Surrogate-model predictions for possibly hypothetical materials (not simulated directly)

We ran ML-r²SCAN on Sc₂Pt₅Si₃ (scandium platinum silicide) (Cmc2₁, orthorhombic) and found that its D(EF) is 0.33 per eV per atom.
We ran ML-r²SCAN+rVV10 and r²SCAN on AsCdGaSe (R3m, rhombohedral) and found that its thin-film piezo coefficient e31f (max.) is 0.12 C/m2.
When Sr3Nb5O15 (P4/mbm) is calculated with ML-r²SCAN, the net spin moment is 0.00 μB per atom.
We ran ML-r²SCAN on the (101) surface plane of TmPdB₂ (thulium palladium boride) (Pnma, orthorhombic) and found that its isotropic surface stress f (tensile positive) is 1.5 N/m.
We ran ML-r²SCAN with HSE06 band edges on substitutional silver on the cadmium site in CdP₂Si (I-42d, tetragonal) (remark: further charges may be stable) and found that its transition level ε(0/-) measured down from the CBM is 1.7 eV.
We ran ML-r²SCAN on Nb2MoO6 (R3) and found that its estimated lowest direct bandgap is 0.5 eV.
When CaAuRuSi₂ (calcium gold ruthenium silicide) (I-4m2, tetragonal) is calculated with ML-r²SCAN, the min. plasma freq. is 3.8 eV.
We ran ML-r²SCAN on La2Pd3AlSi4 (P-4m2) and found that its universal anisotropy is 0.3.
We ran ML-r²SCAN+rVV10 on Rb₂S (rubidium sulfide) (Fm-3m, cubic) and found that its cohesive energy with SOC is 2.7 eV/atom.
When intermetallic HfIr₂Cu (P4/mmm, tetragonal) is calculated with ML-r²SCAN, the Young modulus is 281 GPa.
We ran ML-PBEsol on intermetallic ZrFeNi₂ (Cmcm, orthorhombic) and found that its largest atom-resolved magnetic moment is 1.9 Bohr magnetons.
We ran ML-r²SCAN on CuGe₄ (copper germanide) (P4/mmm, tetragonal) and found that its cohesive energy with SOC is 3.6 eV/atom.
When BO₃Y (R3, rhombohedral) is calculated with ML-r²SCAN, the birefringence δ is 0.04.
When Pr3Ge2O8Br (C2/c) is calculated with ML-r²SCAN, the zero-point vibrational energy (ZPVE) is 61 meV per atom.
We ran ML-r²SCAN on intermetallic TiCuPt₄ (P4/mmm, tetragonal) and found that its C44 is 102 GPa.
We ran ML-r²SCAN+rVV10 on AgBa₂Cu₂PdSb₂ (P4/nmm, tetragonal) and found that its root mean square (RMS) electron velocity on the Fermi surface is 6.0 ×10⁵ m/s.